Estimated by a model fitted to DFT

surrogate r2SCAN+rVV10 run on LiRhO2 (10-14)/silver aluminum telluride (101) stack finished: work of interfacial separation = 1 J m-2
surrogate r2SCAN+rVV10 run on Cu3Al (100)/Nb4N5 (100) stack finished: work of interfacial separation = 2.07 J m-2
surrogate r2SCAN+rVV10 run on tin (100)/Ag3Sn (021) stack finished: work of interfacial separation = 1.21 J m-2
surrogate r2SCAN+rVV10 run on palladium monosilicide (101)/YGe3 (010) stack finished: work of interfacial separation = 2.39 J m-2